Surrogate-model predictions

ML-predicted r²SCAN+rVV10 run on film of Co2B(211) on Fe3Al(110) finished: work of separation = 4.47 J m⁻²
ML-predicted r²SCAN+rVV10 run on Pnnm CuSe2(001) on Fd-3m LiGa(111) finished: work of separation = 2.28 J m⁻²
ML-predicted r²SCAN+rVV10 run on film of Be(0001) on Al5C3N(0001) (remark: this method failed a lab check: work of separation) finished: work of separation = 1.23 J m⁻²
ML-predicted r²SCAN+rVV10 run on film of ThIr5(0001) on NbRh3(100) finished: work of separation = 5.72 J m⁻²
ML-predicted r²SCAN+rVV10 run on P-3m1 Sm2O2S(01-11) on Immm CsS(011) finished: work of separation = 0.32 J m⁻²
ML-predicted r²SCAN+rVV10 run on film of Nb3B4(001) on BaAu2P4(001) (remark: this method failed a lab check: work of separation) finished: work of separation = 3.25 J m⁻²
ML-predicted r²SCAN+rVV10 run on film of BiTi8O7(010) on NiB(110) finished: work of separation = 2.61 J m⁻²
ML-predicted r²SCAN+rVV10 run on film of TiSi2(010) (Cmcm) on SnSe(100) (Pnma) (remark: this method failed a lab check: work of separation) finished: work of separation = 1.45 J m⁻²
ML-predicted r²SCAN+rVV10 run on film of PtP2(110) on NaI(110) finished: work of separation = 0.45 J m⁻²
ML-predicted r²SCAN+rVV10 run on film of Mo(110) on PdS(001) (remark: this method failed a lab check: work of separation) finished: work of separation = 3.21 J m⁻²
ML-predicted r²SCAN+rVV10 run on film of Ti3AlN(111) on Pt2Si(100) finished: work of separation = 4.07 J m⁻²
ML-predicted r²SCAN+rVV10 run on film of YNiBi(100) on Ca2AsI(10-14) finished: work of separation = 1.48 J m⁻²
ML-predicted r²SCAN+rVV10 run on film of NiAs(10-10) on β-W(110) finished: work of separation = 4.3 J m⁻²
ML-predicted r²SCAN+rVV10 run on film of TiRu(110) on hexagonal Co(10-11) finished: work of separation = 4.58 J m⁻²
ML-predicted r²SCAN+rVV10 run on film of Mo2B(101) on Ti3Al(10-10) finished: work of separation = 4.84 J m⁻²
ML-predicted r²SCAN+rVV10 run on film of NdPt2(110) on tetragonal MoO2(101) finished: work of separation = 2.77 J m⁻²
ML-predicted r²SCAN+rVV10 run on film of Nb5N6(0001) on ZnGeO3(0001) (remark: this method failed a lab check: work of separation) finished: work of separation = 3.34 J m⁻²
ML-predicted r²SCAN+rVV10 run on film of Mo3Si(111) on cubic ZrO2(111) (remark: this method failed a lab check: work of separation) finished: work of separation = 2.04 J m⁻²
ML-predicted r²SCAN+rVV10 run on film of V3Sb(110) on PdGa(110) finished: work of separation = 4.91 J m⁻²
ML-predicted r²SCAN+rVV10 run on film of CoSn(0001) on PbCl2(001) (remark: this method failed a lab check: work of separation) finished: work of separation = 0.8 J m⁻²
ML-predicted r²SCAN+rVV10 run on Fd-3m YPt2(110) on I4/mmm NbGa3(112) finished: work of separation = 3.07 J m⁻²
ML-predicted r²SCAN+rVV10 run on film of TiSb2(101) on WSi2(101) finished: work of separation = 1.96 J m⁻²
ML-predicted r²SCAN+rVV10 run on film of W2C(010) on Ag(111) finished: work of separation = 2.87 J m⁻²
ML-predicted r²SCAN+rVV10 run on film of Ac(111) on IrO2(110) finished: work of separation = 4.58 J m⁻²